Machine-learning estimates, not calculations

With ML-predicted r2SCAN+rVV10, we obtain for the thorium disulfide (100)/hexagonal molybdenum ditelluride (0001) interface a work of separation of 0.26 J/m2.
With ML-predicted r2SCAN+rVV10, we obtain for the lanthanum dihydride (111)/Pd₃Sn (100) interface a work of separation of 2.9 J/m2.
Calculations on a cobalt aluminide (110)/titanium dioxide (110) (rutile structure) stack with ML-predicted r2SCAN+rVV10 (remark: this method failed a lab check: a work of adhesion's change between two substrates) yield a work of separation of 1.31 J/m2.
With ML-predicted r2SCAN+rVV10, we obtain for the nickel diantimonide (010)/zirconium dodecaboride (100) interface a work of separation of 1.5 J/m2.
Calculations on the osmium (0001)/PtTe (0001) interface with ML-predicted r2SCAN+rVV10 yield a work of separation of 1.87 J/m2.
Calculations on the nickel (111)/ruthenium (101̄1) interface with ML-predicted r2SCAN+rVV10 yield a work of separation of 5.04 J/m2.
Calculations on the cobalt aluminate (100)/copper cadmium tin sulfide (001) interface with ML-predicted r2SCAN+rVV10 yield a work of separation of 1.02 J/m2.
With ML-predicted r2SCAN+rVV10, we obtain for the CoPt (101)/titanium (0001) interface a work of separation of 5.46 J/m2.
Calculations on the HoTl (100)/lanthanum oxyfluoride (001) interface with ML-predicted r2SCAN+rVV10 (remark: this method failed a lab check: work of separation) yield a work of separation of 1.55 J/m2.
Calculations on the dititanium nitride (110)/Pd₂B (101) interface with ML-predicted r2SCAN+rVV10 yield a work of separation of 4.42 J/m2.
Calculations on the palladium (110)/nickel fluoride (100) interface with ML-predicted r2SCAN+rVV10 (remark: this method failed a lab check: work of separation) yield a work of separation of 0.76 J/m2.
Calculations on the niobium gallium carbide (0001)/calcium molybdate (001) interface with ML-predicted r2SCAN+rVV10 (remark: this method failed a lab check: work of separation) yield a work of separation of 2.66 J/m2.
Calculations on the Cu₃Sn (001)/Nb₃Au (100) interface with ML-predicted r2SCAN+rVV10 yield a work of separation of 3.02 J/m2.
Calculations on Pm-3m Ba3SnO(111) on R-3m Bi3Se4(0001) with ML-predicted r2SCAN+rVV10 yield a work of separation of 1.53 J/m2.
With ML-predicted r2SCAN+rVV10, we obtain for the palladium (111)/LiTa₃O₈ (110) interface (remark: this method failed a lab check: work of separation) a work of separation of 0.67 J/m2.
Calculations on the Hf₅Ge₃ (0001)/barium chloride (001) interface with ML-predicted r2SCAN+rVV10 (remark: this method failed a lab check: work of separation) yield a work of separation of 0.99 J/m2.
Calculations on Nb(110) on ThO2(110) (fluorite structure) with ML-predicted r2SCAN+rVV10 (remark: this method failed a lab check: a work of adhesion's change between two substrates) yield a work of separation of 1.39 J/m2.
With ML-predicted r2SCAN+rVV10, we obtain for the La₂TiO₅ (001)/potassium telluride (110) interface a work of separation of 0.86 J/m2.
With ML-predicted r2SCAN+rVV10, we obtain for the cubic zinc sulfide (111)B/magnesium antimonide (0001) interface a work of separation of 1.21 J/m2.
With ML-predicted r2SCAN+rVV10, we obtain for the aluminum (110)/indium nitride (112̄0) interface (remark: this method failed a lab check: work of separation) a work of separation of 2.31 J/m2.
Calculations on the LaPd₃ (111)/AuSn₄ (001) interface with ML-predicted r2SCAN+rVV10 yield a work of separation of 2.19 J/m2.
Calculations on P6/mmm CoSn(0001) on F-43m InAs(100) with ML-predicted r2SCAN+rVV10 (remark: this method failed a lab check: work of separation) yield a work of separation of 2.43 J/m2.
Calculations on the YbIn (110)/barium antimonate (101̄2) interface with ML-predicted r2SCAN+rVV10 (remark: this method failed a lab check: work of separation) yield a work of separation of 2.72 J/m2.
With ML-predicted r2SCAN+rVV10, we obtain for the DyNiSb (110)/cubic carbon (110) interface a work of separation of 3.1 J/m2.
Calculations on P42/nmc HfO2(101) on I4/m CsAgO(110) with ML-predicted r2SCAN+rVV10 yield a work of separation of 0.53 J/m2.
With ML-predicted r2SCAN+rVV10, we obtain for the hafnium (0001)/strontium chloride (110) interface (remark: this method failed a lab check: work of separation) a work of separation of 0.76 J/m2.
Calculations on I4/mmm Pt2Si(101) on F-43m BeTe(111)A with ML-predicted r2SCAN+rVV10 (remark: this method failed a lab check: work of separation) yield a work of separation of 1.58 J/m2.
With ML-predicted r2SCAN+rVV10, we obtain for the zirconium monotelluride (112̄0)/aluminum carbide (0001) interface (remark: this method failed a lab check: work of separation) a work of separation of 0.76 J/m2.
Calculations on the holmium arsenide (100)/tungsten ditelluride (001) interface with ML-predicted r2SCAN+rVV10 yield a work of separation of 0.45 J/m2.
Calculations on the gallium phosphide (110)/copper niobium selenide (110) interface with ML-predicted r2SCAN+rVV10 yield a work of separation of 0.89 J/m2.
With ML-predicted r2SCAN+rVV10, we obtain for the Ag₃Sn (001)/platinum (110) interface a work of separation of 3.28 J/m2.
With ML-predicted r2SCAN+rVV10, we obtain for the Mn₂Au (103)/SrZn₂P₂ (101̄1) interface (remark: this method failed a lab check: work of separation) a work of separation of 1.33 J/m2.